| Formula | Symmetry | Case | Functional | Remark | Result |
|---|---|---|---|---|---|
| K₂Au₂TiTe₄ | P4₂/mcm | H interstitial | an ML model of the study of a defect (r2SCAN+rVV10, against HSE06's band edges) | further charges may be stable | E_form (mid-gap Fermi level, growth conditions favoring the defect) 1.70 eV |
| Sc₂Zr₁₀Ga₄C₇Br | R3m | (11-23) slab | ML-r2SCAN | - | surface formation energy 1.68 J m-2 |
| RbAlF₄ | P4/mbm | - | ML-r2SCAN+rVV10 | - | estimated E_gap 7.71 eV |
| interface of YGaO₃ with BiGaₓSc₁₋ₓO₃ (x = 0.25), (001) orientation, at the in-plane lattice constant of SrTiO₃ | - | - | an ML model of a dielectric-dependent hybrid+SOC | this method failed a lab check | CBM of BiGa₀.₂₅Sc₀.₇₅O₃ relative to YGaO₃ -1.34 eV |